ML-r2SCAN+rVV10 predicts that amorphous Ge23Sb5Te65Se7 (at.%) (remark: a learned potential made the glass) has a Young's modulus E of 20.1 GPa.